Neural-network predictions for known or invented materials (not first-principles results):

Calculations on hafnium nickel phosphide (Hf3NiP2) (space group #62) with ML-r²SCAN yield a bulk modulus of 174 GPa.
With ML-r²SCAN+rVV10, we obtain for a-Ge0.19Sb0.23Te0.25Se0.33 (remark: a learned potential made the glass) a formation energy of -0.08 eV/atom.
With ML-r²SCAN+D3, we obtain for a-Ga0.1Si0.23Se0.67 (remark: a learned potential made the glass) an estimated gap without tail states of 2.07 eV.
Calculations on Si-site B in silicon(IV) oxide (space group #154) with ML-HSE06 (remark: further charges may be stable) yield a transition level above valence band (+1/0) of 0.17 eV.